Output of a DFT surrogate for materials that may not exist (not simulated directly).

ML-r²SCAN+rVV10 run on Ta(110) on a Mo2N(101) substrate (remark: this method failed a lab check) finished: W_sep = 4.91 J m-2
ML-r²SCAN+rVV10 run on amorphous As20Se60La20 (remark: a learned potential made the glass) finished: Young's modulus E = 27.4 GPa
ML-r²SCAN+rVV10 run on Y2Te2Se (2L) (remark: this method failed a lab check) finished: work of separation W_sep = 0.265 J m-2
ML-HSE06 run on RbKTeO3 (space group P-3), K on Te's site (remark: further charges may be stable) finished: trap level E_t − E_v (1+/0) = 1.75 eV
ML-r2SCAN run on rhombohedral Sr2Nb15O32 (space group #148), neutral missing Nb atom, Nb-rich finished: ΔE_f = 2.60 eV
ML-r²SCAN with HSE06 band edges run on SrGe on ZnS(001) (remark: this method failed a lab check) finished: φ_Bn = 0.75 eV
ML-r2SCAN run on CsAuF4 (space group Immm) finished: effective mass of holes = 4.3 m_0
ML-r2SCAN run on ScNbZn2Ni2 (space group P6/mmm), neutral Ni vacancy, Ni-rich finished: ΔE_f = 1.49 eV
ML-r²SCAN+rVV10 run on rhombohedral FrICl2(0001) surface (space group #166), from the bulk band edges finished: IP = 5.68 eV
ML-r²SCAN+rVV10 run on hexagonal TaSi2(0001) grown on cubic Laves phase MgCu2(111) (remark: this method failed a lab check) finished: W_sep = 3.47 J m-2
ML-r²SCAN and r²SCAN+rVV10 run on triclinic BaAg2SnSe3S (space group #1) finished: ε_∞ = 6.96
ML-HSE06 run on monoclinic AsP3O9 (space group #9) finished: predicted band gap E_g = 6.48 eV
ML-r2SCAN run on monoclinic Na2ZrF6 (space group #15) finished: ε_∞ = 2.27
ML-r2SCAN run on rhombohedral ZrMoZn (space group #166) finished: intraband plasma frequency = 3.43 eV
ML-r2SCAN run on monoclinic SrLaZnRuO6(010) surface (space group #7) finished: IP = 5.40 eV
ML-r²SCAN+rVV10 run on monoclinic Ni7IrTa4S8 (space group #8) finished: formation enthalpy = -0.71 eV/atom